At the ML-r²SCAN+U level, CaCl4GdMg (I4mm) shows a formation energy of -2.2 eV atom⁻¹.